Surrogate-model predictions

* hexagonal Ta₂AlC(0001) with a cubic BaNbO₃(100) overlayer: estimated r2SCAN+rVV10 W_sep 2.8 J m-2
* monoclinic NiPS₃(001) with a trigonal MgBe₂N₂(0001) overlayer: estimated r2SCAN+rVV10 W_sep 0.45 J m-2
* tetragonal InGaSb₂(001) [zincblende (100)] with a bct In(001) overlayer: estimated r2SCAN+rVV10 (remark: this method failed a lab check: work of separation) W_sep 0.79 J m-2
* cubic AgBr(100) with a tetragonal BaNb₄O₆(001) overlayer: estimated r2SCAN+rVV10 (remark: this method failed a lab check: work of separation) W_sep 0.96 J m-2
* rhombohedral RbHoS₂(101̄4) with a cubic FeNi₃(110) overlayer: estimated r2SCAN+rVV10 (remark: this method failed a lab check: work of separation) W_sep 1.56 J m-2
* orthorhombic Ca₂Si(001) with a tetragonal VNi₃(001) overlayer: estimated r2SCAN+rVV10 (remark: this method failed a lab check: work of separation) W_sep 2.6 J m-2
* anti-ThCr2Si2-type La₂BiO₂(101) with a tetragonal CuAu(101) overlayer: estimated r2SCAN+rVV10 W_sep 1.45 J m-2
* hexagonal NbN(101̄0) with a Co2Si-type Ni₂Ge(001) overlayer: estimated r2SCAN+rVV10 W_sep 2.51 J m-2
* cubic NiMnSb(110) with a hexagonal TaB₂(101̄2) overlayer: estimated r2SCAN+rVV10 W_sep 3.02 J m-2
* hexagonal Tb(101̄0) with a tetragonal Ni₃P(110) overlayer: estimated r2SCAN+rVV10 W_sep 3.38 J m-2
* P63/mcm Nb5N6(10-12) on Pmmn Cu3Sn(100): estimated r2SCAN+rVV10 W_sep 1.81 J m-2
* tetragonal Cu₂HgSiTe₄(001) with a cubic ZnGa₂O₄(100) overlayer: estimated r2SCAN+rVV10 W_sep 0.98 J m-2
* orthorhombic Sr₂Sn(001) with a hexagonal close-packed Os(101̄0) overlayer: estimated r2SCAN+rVV10 (remark: this method failed a lab check: work of separation) W_sep 2.53 J m-2
* tetragonal TiAlN₂(001) [rock salt (100)] with a L12 ScRh₃(110) overlayer: estimated r2SCAN+rVV10 W_sep 3.46 J m-2
* tetragonal Mo₂N(001) with a hexagonal MoP(101̄1) overlayer: estimated r2SCAN+rVV10 W_sep 3.61 J m-2
* TiSi₂(010) [Fddd] with an orthorhombic RuB₂(001) overlayer: estimated r2SCAN+rVV10 W_sep 3.77 J m-2
* half-Heusler LiAlGe(110) with a trigonal BaZnO₂(011̄2) overlayer: estimated r2SCAN+rVV10 W_sep 1.24 J m-2
* hexagonal BeO(112̄0) with a tetragonal Ta₂Si(211) overlayer: estimated r2SCAN+rVV10 (remark: this method failed a lab check: work of separation) W_sep 0.82 J m-2
* Cd(0001) on CaMoO4(001) (scheelite structure): estimated r2SCAN+rVV10 (remark: this method failed a lab check: a work of adhesion's change between two substrates) W_sep 0.38 J m-2
* trigonal CaMg₂N₂(0001) with a TiO₂(100) [P4₂/mnm] overlayer: estimated r2SCAN+rVV10 W_sep 1.05 J m-2
* orthorhombic CaTi₂O₄(010) with a cubic Ca(111) overlayer: estimated r2SCAN+rVV10 W_sep 1.79 J m-2
* Fm-3m Ir(100) on Fm-3m SrF2(111): estimated r2SCAN+rVV10 (remark: this method failed a lab check: work of separation) W_sep 0.58 J m-2
* R-3m B13C2(01-12) on I4/mmm TiAl3(112): estimated r2SCAN+rVV10 W_sep 4.32 J m-2
* tetragonal Sn(101) with a trigonal Ti₃O(0001) overlayer: estimated r2SCAN+rVV10 W_sep 3.02 J m-2
* cubic Na₂S(111) with a trigonal Mg₃Sb₂(101̄1) overlayer: estimated r2SCAN+rVV10 W_sep 0.69 J m-2
* trigonal GaPO₄(101̄0) with a hexagonal MoS₂(0001) overlayer: estimated r2SCAN+rVV10 W_sep 0.21 J m-2
* KBr(110)/K(110) interface: estimated r2SCAN+rVV10 (remark: this method failed a lab check: a work of adhesion's change between two substrates) W_sep 0.27 J m-2
* tetragonal BaTiO₃(100) with a pyrite-type PdAs₂(110) overlayer: estimated r2SCAN+rVV10 (remark: this method failed a lab check: work of separation) W_sep 0.67 J m-2
* monoclinic TiS₃(001) with a monoclinic BiVO₄(010) overlayer: estimated r2SCAN+rVV10 W_sep 0.28 J m-2
* orthorhombic Nb₃B₄(001) with a hexagonal Zn(101̄0) overlayer: estimated r2SCAN+rVV10 W_sep 3.34 J m-2
* Fm-3m TiN(100) on P-6m2 MoC(10-10): estimated r2SCAN+rVV10 W_sep 2.23 J m-2
* orthorhombic LaRh(001) with a cubic LaMg(100) overlayer: estimated r2SCAN+rVV10 W_sep 1.91 J m-2